Output of a DFT surrogate for possibly hypothetical materials.

When NbVIrPt in Pmmm is calculated with ML-r²SCAN, the rms Fermi velocity ⟨v_F²⟩^(1/2) is 4.96 ×10⁵ m/s.

We ran ML-r2SCAN+rVV10 on H15C24Br2N12Cl in No. 9 and found that its valence-band separation Ev1 − Ev2 is 0.009 eV.

We ran ML-r²SCAN on YbPtGe2 in No. 71 and found that its minimum plasma frequency is 2.04 eV.

When FrMn14V7Si7Au in No. 6 is calculated with ML-r²SCAN, the density of states at the Fermi level is 0.426 per eV per atom.

We ran ML-r2SCAN+U on SrZnFe2F8 in No. 65 (T = 300 K) and found that its median free path ℓ of the phonons that carry heat is 4.8 nm.

We ran ML-r2SCAN+U on Sr17Mn3V5O25 in No. 8 and found that its max. atomic moment is 4.1 μ_B.

When GeCl2 in No. 152 is calculated with ML-HSE, the optical birefringence is 0.117.

When Li2PdC2 in No. 164 is calculated with ML-HSE, the predicted lowest direct bandgap is 1.68 eV.

We ran ML-r²SCAN on SrCaGa2O2 in No. 99 and found that its vibrational free energy F_vib at T = 100 K is 36.5 meV atom⁻¹.

When Cu2Ni3Pd9Pt2 in No. 42 is calculated with ML-r²SCAN, the E_coh per atom is 4.43 eV atom⁻¹.

We ran ML-r2SCAN+rVV10 on RbGaSb4 in Pnma and found that its predicted band-gap deformation potential dE_g/d ln V is 0.21 eV.

We ran ML-r²SCAN on Mg12GeAs3N4 in No. 229 and found that its E_coh per atom is 3.35 eV atom⁻¹.

When AcHSe in No. 194 is calculated with ML-r²SCAN, the frequency of the most intense IR-active phonon is 878 cm-1.

We ran ML-r²SCAN on Cs2HfW3O12 in C2 and found that its vibrational free energy F_vib at T = 1000 K is -260 meV atom⁻¹.

When Au4SeS5 in C2/m (at 300 K) is calculated with ML-r2SCAN+rVV10, the wavenumber below which vibrational modes carry 90% of the heat current is 96 cm-1.

We ran ML-r2SCAN shifted to the HSE06 gap + spin-orbit coupling on BH10C19S2N3 in No. 29 and found that its ideal solar cell efficiency η (thickness L = 0.5 μm, direct absorption) is 15.5 %.